Surrogate-model predictions

[ML-predicted r²SCAN+rVV10] MgBr2 (0001) with a LuPO4 (100) overlayer: interfacial work of separation = 0.22 J/m²
[ML-predicted r²SCAN+rVV10] NdPt2 (100) with a ScSb (100) overlayer: interfacial work of separation = 1.97 J/m²
[ML-predicted r²SCAN+rVV10] AlInN2 (010) [wurtzite (10-10)] with a NiGe (011) overlayer (remark: this method failed a lab check: work of separation): interfacial work of separation = 2.67 J/m²
[ML-predicted r²SCAN+rVV10] P6/mmm TiB2(0001) on Cmcm Gd3NbO7(111) (remark: this method failed a lab check: work of separation): interfacial work of separation = 2.92 J/m²
[ML-predicted r²SCAN+rVV10] Ta3Al2C (110) with a Ni (100) overlayer: interfacial work of separation = 4.67 J/m²
[ML-predicted r²SCAN+rVV10] CuS (0001) with a MoP (0001) overlayer: interfacial work of separation = 4.31 J/m²
[ML-predicted r²SCAN+rVV10] CuSbS2 (001) with a Pt2Si (112) overlayer (remark: this method failed a lab check: work of separation): interfacial work of separation = 1.15 J/m²
[ML-predicted r²SCAN+rVV10] Os (0001)–VC (110) interface (remark: this method has passed no lab check, and failed one on pairs that react): interfacial work of separation = 5.44 J/m²